ML estimates for real and hypothetical materials.

[ML-r2SCAN meta-GGA] Sn (#141), Zr as a dilute alloying solute: solution enthalpy referenced to the pure solute element = 0.24 eV
[ML-r2SCAN+rVV10] SrCN₂(011̄2) (R3̄m)/PtO₂(100) (Pnnm) (remark: this method failed a lab check): work of separation per unit area = 1.48 J/m^2
[ML-r2SCAN+rVV10] amorphous Hf56Zr22Ti22 oxide (remark: a learned potential made the glass): mass density (ρ) = 7.49 g/cm³
[ML-r2SCAN+rVV10] Pna21 MgGeN2(010) on P42/mnm TaO2(100) (remark: this method failed a lab check): work of separation per unit area = 2.31 J/m^2
[ML-r2SCAN meta-GGA] Sb2Ga (P1), (100) surface: surface energy γ = 0.38 J/m^2
[ML-r2SCAN+U] KMn₂V₂O₇Cl (#28), absolute temperature 300 K: isotopically pure κph = 1.01 W m⁻¹ K⁻¹
[ML-r2SCAN meta-GGA] (0001)-oriented GeWSiN₄ surface (#160): ionisation energy = 5.54 eV
[ML-r2SCAN meta-GGA] Sr₂Fe₂As₂OF₂ (#139): shear modulus = 43.6 GPa
[ML-r2SCAN meta-GGA] amorphous Zn₀.₅₂Ba₀.₃₈In₀.₁O₁.₀₅ (remark: a learned potential made the glass): static relative permittivity = 14.4
[ML-r2SCAN+rVV10] Cu(111)/FeB-type TiSi(110) interface (remark: this method failed a lab check): interface separation energy = 2.86 J/m^2
[ML-r2SCAN meta-GGA] Li₁₄Sc₇Fe₇BSeS₂₈ (#15): conduction-band effective mass = 7.6 m_0
[ML-r2SCAN meta-GGA] SrMg on amorphous HfSiO4 (remark: a learned potential made the glass; this method failed a lab check): WF_eff = 3.64 eV